Properties predicted by machine learning for materials that may not exist.

ML-r2SCAN+rVV10 run on Al (100) (Fm-3m) on an YSi2 (001) (I4_1/amd) substrate, fit 2 (remark: this method failed a lab check) finished: separation work = 1.82 J/m2
ML-r2SCAN run on Se8O15 (C2) finished: effective mass (holes) = 5.3 m₀
ML-r2SCAN run on InBa2NbO6 (R-3m), (01-15) surface finished: E_vac − E_VBM = 5.53 eV
ML-r2SCAN+rVV10 run on SnZrF8 (P2_1/c) finished: predicted electronic band gap = 5.66 eV
ML-r2SCAN run on a-Mo73Sn27 (remark: a learned potential made the glass) finished: mass density (ρ) = 9.40 g/cc
ML-r2SCAN+rVV10 with HSE06 band edges run on Au (001)/MgAl2O4 (001) interface finished: electron barrier height = 3.78 eV
an ML model of the study of adsorption in HSE06 (starting from r2SCAN's structures) run on LiMnAl(121) surface (Imma) finished: hybrid-DFT (HSE06) adsorption energy for *S = -2.33 eV
ML-r2SCAN run on Rb2Sn(IO3)6 (R-3) finished: modulus of rigidity (G) = 20.9 GPa
ML-HSE06 + SOC run on MgSe0.125Te0.875/Cd0.875Mg0.125Te on CdTe(001) (remark: this method failed a lab check) finished: VBO (first layer relative to the second layer) = -0.57 eV
ML-r2SCAN with hybrid band edges run on Sc0.7Sn0.3O1.65 on a monolayer WSe2 substrate (remark: a learned potential made the glass; this method failed a lab check) finished: conduction-band offset ΔEc (barrier for electrons) = 0.66 eV
ML-r2SCAN+U run on Ca2YWO6 (P2_1/c) (remark: without LO-TO splitting) finished: highest optical phonon frequency at Γ = 784 cm-1
ML-r2SCAN run on NdPt3B (P4mm) finished: electron-phonon resistivity at 300 K = 8.0 μΩ cm
ML-HSE06 run on BaAl4O7(001) surface (C2/c), from the bulk band edges finished: E_vac − E_VBM = 6.91 eV
ML-r2SCAN run on Ba2CdSeO6(111) surface (Fm-3m) finished: E_vac − E_VBM = 4.24 eV
ML-r2SCAN+rVV10 run on PdSn2Sb (Pmmn), (010) surface finished: electron work function = 4.45 eV
ML-HSE06 run on BaGe2O2N2 (Pbcn), oxygen vacancy (remark: further charges may be stable) finished: (1+/0) CTL above the VBM = 1.75 eV
an ML model of the study of adsorption in HSE06 (starting from r2SCAN's structures) run on TiCoO3 (R-3), (01-12) surface finished: hybrid-DFT (HSE06) adsorption energy for *H = 0.17 eV
ML-r2SCAN, quasi-harmonic to first order run on CdB2S4 (I-4) finished: αV/3 at 300 K (r2SCAN) = 7.2 ppm/°C
ML-r2SCAN+U run on CaCrTi(PO4)3 (R3c) finished: predicted electronic band gap = 2.55 eV
ML-r2SCAN run on Zn2Pd4As (P4/mmm) finished: electron-phonon resistivity at 300 K = 22.6 μΩ cm
ML-r2SCAN run on CaCu2SbN (P4/nmm) finished: predicted electronic band gap = 0.00 eV
ML-r2SCAN+rVV10 with HSE06 band edges run on SnO2 (100) (P4_2/mnm) deposited on SrTiO3 (100) (Pm-3m) finished: VBO (film relative to the substrate) = -0.81 eV
ML-HSE06 run on Cu2InGaO4 (P-3m1) finished: predicted electronic band gap = 1.82 eV
ML-HSE06 run on K4SrU3O12 (Im-3m) finished: high-frequency dielectric constant ε∞ = 3.66
ML-r2SCAN run on AgBiCl4 (P2) finished: total (electronic + ionic) dielectric constant = 13.7
ML-r2SCAN+rVV10 run on non-crystalline Cu23Ge30S33Sb14 (remark: a learned potential made the glass) finished: Young's modulus (Y) = 46.6 GPa
ML-r2SCAN+rVV10 run on (NH4)2CrO4 (C2/m) finished: effective mass (holes) = 7.1 m₀
ML-r2SCAN+rVV10 run on Pm-3m BaNbO3(110) on I-42m Cu2CdSiTe4(001) (remark: this method failed a lab check) finished: separation work = 0.76 J/m2
ML-r2SCAN run on TaNiRu(001) surface (Pnma) finished: electron work function = 4.57 eV
ML-r2SCAN+rVV10 with HSE06 band edges run on YScO3 (110) (Pnma) contacted by TaN (10-11) (P-62m) (remark: this method failed a lab check) finished: electron barrier height = 2.43 eV
ML-r2SCAN+rVV10 with HSE06 band edges run on GaPO4 (10-12) (P3_121) contacted by ThN (100) (Fm-3m) (remark: this method failed a lab check) finished: electron barrier height = 1.50 eV
ML-HSE06 run on Mn2Al2InGa2Te8Au (P1) finished: predicted electronic band gap = 1.65 eV